* N5 Tm4 Zr1 (I4/m), nitrogen diffusion via vacancies, path: the easiest: ML-r2SCAN on a learned potential's paths diffusion energy barrier 3.44 eV
* ScTiO3 (Pnma), Sc migration by the vacancy mechanism, charge: 3, path: the easiest: ML-HSE06 on a learned potential's paths diffusion energy barrier 2.21 eV
* BaGa2O4 (P21), Ga migration by the vacancy mechanism, charge: 3, path: the easiest: ML-r2SCAN on a learned potential's paths diffusion energy barrier 1.47 eV
* O4 Sc1 V1 (I4$_{1}$/amd), scandium diffusion via vacancies, ion charge: 3, path: the easiest: ML-HSE06 on a learned potential's paths diffusion energy barrier 2.02 eV
* Cd1 O10 P2 V2 (Fdd2), cadmium diffusion via vacancies, ion charge: 2, path: the easiest: ML-HSE06 on a learned potential's paths diffusion energy barrier 2.99 eV
* Bi2 Cu1 Nb1 O6 (P2$_{1}$/c), niobium diffusion via vacancies, ion charge: 1, path: the easiest: ML-r2SCAN on a learned potential's paths diffusion energy barrier 2.65 eV
* Al2 Se3 (P6$_{1}$), diffusion of interstitial selenium, path: the easiest: ML-r2SCAN+rVV10 on a learned potential's paths diffusion energy barrier 0.37 eV
* MgCd7S8 (F-43m), S migration by the interstitial mechanism, path: the easiest: ML-HSE06 on a learned potential's paths diffusion energy barrier 0.60 eV
* Cs1 Cu1 S2 (I$\bar{4}$2d), copper diffusion via vacancies, ion charge: 1, path: the easiest: ML-HSE06 on a learned potential's paths diffusion energy barrier 0.83 eV
* HgTeO2F2 (Cmcm), F migration by the interstitial mechanism, charge: 2, path: the easiest: ML-r2SCAN on a learned potential's paths diffusion energy barrier 0.39 eV
* Co2 Ga1 Y1 (Pmma), cobalt diffusion via vacancies, path: the easiest: ML-r2SCAN on a learned potential's paths diffusion energy barrier 1.24 eV
* Li3 N1 (P6/mmm), nitrogen diffusion via vacancies, ion charge: 2, path: the easiest: ML-HSE06 on a learned potential's paths diffusion energy barrier 1.67 eV
* As4 Be1 K1 Mn4 (Immm), diffusion of interstitial manganese, ion charge: 3, path: the easiest: ML-HSE06 on a learned potential's paths diffusion energy barrier 0.73 eV
* B1 In9 (P6$_{3}$/mmc), diffusion of interstitial boron, path: the easiest: ML-r2SCAN on a learned potential's paths diffusion energy barrier 0.59 eV
* Cr1 O4 Ta1 (Pmc2$_{1}$), chromium diffusion via vacancies, ion charge: 2, path: the easiest: ML-r2SCAN+U on a learned potential's paths diffusion energy barrier 3.20 eV
* Pt13 Te4 (C2/m), platinum diffusion via vacancies, path: the easiest: ML-r2SCAN on a learned potential's paths diffusion energy barrier 1.42 eV
* Ca1 La1 Mo2 O8 (I$\bar{4}$), lanthanum diffusion via vacancies, ion charge: 2, path: the easiest: ML-HSE06 on a learned potential's paths diffusion energy barrier 2.40 eV
* Al1 Pd2 Sr2 (Fdd2), diffusion of interstitial palladium, path: the easiest: ML-r2SCAN on a learned potential's paths diffusion energy barrier 0.52 eV
* Co1 Ge3 Hf3 (C2/m), cobalt diffusion via vacancies, path: the easiest: ML-r2SCAN on a learned potential's paths diffusion energy barrier 2.27 eV
* Be1 Cd1 Se2 (R3m), diffusion of interstitial selenium, path: the easiest: ML-r2SCAN+rVV10 on a learned potential's paths diffusion energy barrier 0.25 eV
* RbNbS2 (P21), S migration by the vacancy mechanism, path: the easiest: ML-r2SCAN+rVV10 on a learned potential's paths diffusion energy barrier 1.20 eV
* Rh1 Sr2 (Pnma), diffusion of interstitial strontium, path: the easiest: ML-r2SCAN on a learned potential's paths diffusion energy barrier 0.17 eV
* Ca1 O3 Zn2 (R$\bar{3}$m), diffusion of interstitial calcium, ion charge: 2, path: the easiest: ML-HSE06 on a learned potential's paths diffusion energy barrier 0.68 eV
* NiI2 (R-3m), I migration by the vacancy mechanism, charge: -1, path: the easiest: ML-r2SCAN+U+rVV10 on a learned potential's paths diffusion energy barrier 1.10 eV
* CsSrSbO3 (P3), Sb migration by the vacancy mechanism, charge: -1, path: the easiest: ML-r2SCAN on a learned potential's paths diffusion energy barrier 1.19 eV
* K2Ag2GeO4 (Fddd), Ag migration by the vacancy mechanism, charge: 1, path: the easiest: ML-r2SCAN on a learned potential's paths diffusion energy barrier 0.74 eV
* Be3 S1 Se3 Ti1 (R3m), beryllium diffusion via vacancies, ion charge: 1, path: the easiest: ML-r2SCAN on a learned potential's paths diffusion energy barrier 1.43 eV
* Sc3Al5O12 (Ia-3d), Al migration by the interstitial mechanism, charge: 2, path: the easiest: ML-r2SCAN on a learned potential's paths diffusion energy barrier 1.59 eV
* Lu6 O12 W1 (C2), oxygen diffusion via vacancies, ion charge: -2, path: the easiest: ML-r2SCAN on a learned potential's paths diffusion energy barrier 0.99 eV
* Se1 Ti1 (Fm$\bar{3}$m), diffusion of interstitial selenium, path: the easiest: ML-r2SCAN on a learned potential's paths diffusion energy barrier 0.15 eV
* Ti1 Zr1 (Fd$\bar{3}$m), titanium diffusion via vacancies, path: the easiest: ML-r2SCAN on a learned potential's paths diffusion energy barrier 0.44 eV
* O6 P6 Sr3 Tl8 (P$\bar{3}$), strontium diffusion via vacancies, ion charge: 2, path: the easiest: ML-HSE06 on a learned potential's paths diffusion energy barrier 1.49 eV